Estimated by a model fitted to DFT

* wurtzite GaN (P63mc), interstitial Be next to interstitial Ga: ML-estimated HSE06 pair binding energy (n-type limit, EF = Ec, energy cost of separating the pair) 0.7 eV